ML-r2SCAN meta-GGA predicts that Th2GaH4 (I4/mcm) has a reflectivity at 633 nm of 59.4 %. ML-r2SCAN meta-GGA predicts that Ca2RhPd3Zn4 (P-4m2) has a reflectivity at 633 nm of 66.5 %. ML-r2SCAN meta-GGA predicts that Pr2Hf3Zr3Si5 (I4/m) has a reflectivity at 633 nm of 49.2 %. ML-r2SCAN meta-GGA gives LaY4Pd3Ru2 (C2/m) a reflectivity at 633 nm of 54.1 %. ML-r2SCAN meta-GGA gives Y3Ni2Al (P4/mmm) a reflectivity at 633 nm of 47.3 %. ML-r2SCAN meta-GGA predicts that Al3V8MoIr6N9 (P2/m) has a reflectivity at 633 nm of 58.3 %. ML-r2SCAN meta-GGA gives Ba2Ni2Sb (C2/c) a reflectivity at 633 nm of 46.2 %. ML-r2SCAN meta-GGA predicts that TiHf5N6 (C2/m) has a reflectivity at 633 nm of 91.8 %. ML-r2SCAN meta-GGA predicts that Gd5Ni2Y5 (C2/m) has a reflectivity at 633 nm of 52.2 %. ML-r2SCAN meta-GGA predicts that Mg7Mn2Zn15Ir7Pd3 (P42/mmc) has a reflectivity at 633 nm of 59.6 %. ML-r2SCAN meta-GGA gives LaZn12Ga2Si2Pt12 (F222) a reflectivity at 633 nm of 58.1 %. ML-r2SCAN meta-GGA gives Sr5ScGa4 (P4/mmm) a reflectivity at 633 nm of 63.5 %. ML-r2SCAN meta-GGA predicts that Sr7La7TiCuSi4 (Imm2) has a reflectivity at 633 nm of 51.9 %. ML-r2SCAN meta-GGA gives Sr2Pd3GeSi2 (Immm) a reflectivity at 633 nm of 60.2 %. ML-r2SCAN meta-GGA predicts that In5GaBi (P4/mmm) has a reflectivity at 633 nm of 84.0 %. ML-r2SCAN meta-GGA predicts that Ca2Zn2Ge (C2/m) has a reflectivity at 633 nm of 51.1 %. ML-r2SCAN meta-GGA gives BaY2In3 (P4/mmm) a reflectivity at 633 nm of 57.7 %. ML-r2SCAN meta-GGA gives Pd5Al4 (C2/m) a reflectivity at 633 nm of 66.9 %. ML-r2SCAN meta-GGA predicts that Sr2Zn7Co4NiGe (P-3m1) has a reflectivity at 633 nm of 58.5 %. ML-r2SCAN meta-GGA predicts that Sr4Au3In (Pmm2) has a reflectivity at 633 nm of 59.4 %. ML-r2SCAN meta-GGA gives La3Mg14Zn4Cl3 (P-3m1) a reflectivity at 633 nm of 65.7 %. ML-r2SCAN meta-GGA gives Sc5Al2As (I4/mcm) a reflectivity at 633 nm of 52.7 %. ML-r2SCAN meta-GGA predicts that BaRuIn3 (Pm-3m) has a reflectivity at 633 nm of 45.7 %. ML-r2SCAN meta-GGA predicts that ScO (scandium(II) oxide) (P63/m) has a reflectivity at 633 nm of 33.4 %.